Machine-learning estimates, not calculations

crystal  functional  remark  work of separation [J/m²]
BaWO4(001) (I41/a)/CaO(100) (Fm-3m) interface  ML-predicted r²SCAN+rVV10  -  0.7
ThSe(100) (Fm-3m)/PtAs2(100) (Pa-3) interface  ML-predicted r²SCAN+rVV10  this method failed a lab check: work of separation  2.3
RuB2(100) (Pmmn)/InSb(110) (F-43m) interface  ML-predicted r²SCAN+rVV10  this method failed a lab check: work of separation  1.4
Ga4GeO8(20-1) (C2/m)/Bi2Te3(0001) (R-3m) interface  ML-predicted r²SCAN+rVV10  -  0.3
F-43m BN(100) on P-31m CaSb2O6(10-12)  ML-predicted r²SCAN+rVV10  -  2.9
YPt2(111) (Fd-3m)/NbB2(0001) (P6/mmm) interface  ML-predicted r²SCAN+rVV10  -  5.1
Ti5Al2C3(0001) (R-3m)/Te2O5(001) (P21) interface  ML-predicted r²SCAN+rVV10  this method failed a lab check: work of separation  3.9
Pbcn Mo2C(101) on P4/mmm NbRu(101)  ML-predicted r²SCAN+rVV10  -  4.7